Rough figures, taken from calculations and perturbed at random

| formula | symmetry | system | theory | remark | result |
|---|---|---|---|---|---|
| diamond cubic Si | Fd-3m | Al_Si-Si_i pair | approximate HSE06 | Al_Si–Si_i(+2) has rearranged away from the named sites | binding energy of the +2 complex 2.14 eV |
| α-quartz SiO2 | - | nearest-neighbor pair of a Na atom at an interstitial site and N on the O site | approximate HSE06 | - | binding energy (positive if they attract) (N_O(-1) + Na_i(+1) → N_O–Na_i(0)) 1.42 eV |